Estimates, from a fitted model

# ML-estimated band gap [eV]; ML-estimated formation energy [eV/atom]; ML-estimated temperature of fusion [K]; ML-estimated volume per atom [Å³]
Sr2V2Te3O15: 2.67 -2.04 1328 13.69
P3_221 Cu2SrSiSe4: 2.54 -0.90 1216 23.1
CuCrO6P2: 2.30 -2.12 1257 11.71
Sc2Rb3Br9: 3.80 -2.05 949 33.3
PdAg2Rb2Se3S: 1.36 -0.63 904 26.8
Ba5CuTePb3O15: 1.84 -2.00 1553 15.19
PrLiO2: 4.83 -3.10 1865 12.90
Pr1.6Nd0.4Hf2O7: 4.93 -3.83 2455 13.86